Learned estimates of DFT results for known or invented materials:

According to ML-r2SCAN, the (100) surface of Al6Pt in Cmcm has a work function of 4.24 eV.

At the ML-r2SCAN+rVV10 level, a zinc(0001)/osmium dioxide (110) stack (remark: this method failed a lab check) shows a work of separation of 1.69 J/m².

At the ML-r2SCAN with HSE06's shift level, amorphous Ta75Si25 oxide (remark: a learned potential made the glass; this method failed a lab check) shows an estimated Tauc gap of 4.85 eV.

According to ML-r2SCAN with HSE06 band edges, interstitial oxygen in GeO2 in P42/mnm (at the defect's most favorable μ limit) (remark: further charges may be stable) has a formation energy with Fermi level in mid gap of 5.25 eV.

At the ML-r2SCAN level, the niobium monoxide/zinc oxide (10-10) interface shows an interface energy of -2.18 J/m².

At the ML-r2SCAN+rVV10 level, amorphous La92Ni8 oxide (remark: a learned potential made the glass) shows a density of 6.21 g/cm³.

According to ML-r2SCAN, C14 Laves phase LuRu2 has a bulk modulus of 196 GPa.

According to ML-r2SCAN, the (10-2) surface of CoCr2ZrO6 in P21 has an ionization potential of 4.64 eV.

According to ML-r2SCAN with HSE06's shift, amorphous Al62Y19Sc12Ca7 oxynitride with 5% N (remark: a learned potential made the glass; this method failed a lab check) has an estimated Tauc gap of 5.23 eV.

According to ML-r2SCAN, NaLiAs2Se4 in Pc has an energy of formation of -0.62 eV per atom.

According to ML-r2SCAN+rVV10, amorphous Ga11S58Te31 (remark: a learned potential made the glass) has a Young's modulus of 19.6 GPa.

According to ML-r2SCAN with HSE06 band edges, strontium-site chromium in Ra2SrO3 in Immm (remark: further charges may be stable) has a transition level above valence band (+1/0) of 2.71 eV.

At the ML-HSE06 + SOC level, a ZnTe0.5625S0.4375/Mg0.5625Cd0.4375Se heterostructure, coherently strained to (001)-oriented GaSb (remark: this method failed a lab check) shows a hole barrier from the first layer into the second of 1.03 eV.

At the ML-r2SCAN+U level, Ti6Te2Ru4W3O30 in Cc shows a mean electron mass of 3.7 electron masses.

According to ML-r2SCAN+rVV10, C18H13Br in P-1 has a mean electron mass of 4.6 electron masses.

According to ML-r2SCAN, AgAs2TaZr2O10(1-10) surface in P-1 has a surface energy of 0.58 J/m².

According to ML-PBEsol, YZn6Sn in Fm-3m has an energy of formation of -0.16 eV per atom.

According to ML-HSE06, MnAs2O4(331) surface in Fd-3m (from the bulk band edges) has an ionization potential of 5.84 eV.

At the ML-r2SCAN level, FeNiBe2 in P42/mcm shows a plasma frequency of 5.44 eV.

According to ML-r2SCAN, manganese dissolved at low concentration in Ir in Fm-3m has a heat of solution from its element of -0.92 eV.

According to ML-r2SCAN, Fe in Au at 850 K has a free energy of segregation to grain boundaries of -0.10 eV.

According to ML-r2SCAN+U, MgMnO3 in P-1 has a shear modulus of 87 GPa.

At the ML-PBEsol level, Hf5C2 in Cm shows a shear modulus of 79 GPa.

At the ML-r2SCAN level, Zr3ReOsSi2 in I41md shows a bulk modulus of 182 GPa.